# Properties predicted by machine learning for materials that may not exist (not first-principles results)

With ML-r2SCAN+rVV10 with HSE06 band edges, we obtain for cubic HfRu(100) on top of cubic RbBr(110) (remark: this method failed a lab check) an electron injection barrier of 1.03 eV.
With ML-r2SCAN+rVV10 with HSE06 band edges, we obtain for a K(110)/BeO(10−10) (wurtzite structure) stack an electron injection barrier of 3.49 eV.
With ML-r²SCAN, we obtain for BaBe2 (P6/mmm) a formation enthalpy of 0.26 eV atom⁻¹.
With ML-r²SCAN, we obtain for LaNiGa2Al (I-4m2) a predicted bandgap of 0.00 eV.
Calculations on the β-Ga2O3–β-Al1.5Ga0.5O3 heterointerface, pseudomorphic on β-Al0.5In0.25Ga1.25O3(010) with an ML model of a dielectric-dependent hybrid + spin-orbit coupling (remark: this method failed a lab check) yield a VBM of β-Ga2O3 relative to β-Al1.5Ga0.5O3 of 0.15 eV.
With ML-r2SCAN+rVV10, we obtain for Ba2LaBi3Pt3 (P63/mmc) a K0 of 68 GPa.
Calculations on Cu3Sb (Pmmn) with ML-r²SCAN (remark: without LO-TO splitting) yield an ω_max(Γ) of 201 1/cm.
Calculations on Heusler Co2FeGa(111) on top of orthorhombic Ag2BaSnSe4(001) with ML-r2SCAN+rVV10 with HSE06 band edges (remark: this method failed a lab check) yield an electron injection barrier of 0.79 eV.